Estimated by a model fitted to DFT

Within surrogate r²SCAN+rVV10, rutile-type IrO$_2$(110)/trigonal BeF$_2$(01$\bar{1}$1) (remark: this method failed a lab check: work of separation) is found to have a work per unit area to separate the interface into two free surfaces of 1.3 J m⁻².
Within surrogate r²SCAN+rVV10, tetragonal NbPd$_3$(112)/cubic CoSi$_2$(111) is found to have a work per unit area to separate the interface into two free surfaces of 3.58 J m⁻².
Pnma Ru2Si(100) on P6422 TaSi2(0001) was studied in surrogate r²SCAN+rVV10, where its work per unit area to separate the interface into two free surfaces equals 5.34 J m⁻².
cubic SrTiO$_3$(110)/PbFCl-type LaSF(101) was studied in surrogate r²SCAN+rVV10, where its work per unit area to separate the interface into two free surfaces equals 1.51 J m⁻².
WC-type ZrTe(11$\bar{2}$0)/trigonal Sb$_2$Te(0001) was studied in surrogate r²SCAN+rVV10, where its work per unit area to separate the interface into two free surfaces equals 0.91 J m⁻².
Fm-3m ScS(100) on P63/mmc Re(0001) was studied in surrogate r²SCAN+rVV10, where its work per unit area to separate the interface into two free surfaces equals 2.32 J m⁻².
P4/mbm Nb3B2(110) on Pnma ZrGe(110) was studied in surrogate r²SCAN+rVV10, where its work per unit area to separate the interface into two free surfaces equals 3.31 J m⁻².
Within surrogate r²SCAN+rVV10, tetragonal Fe$_2$B(001)/rhombohedral RbNdSe$_2$(0001) (remark: this method failed a lab check: work of separation) is found to have a work per unit area to separate the interface into two free surfaces of 0.4 J m⁻².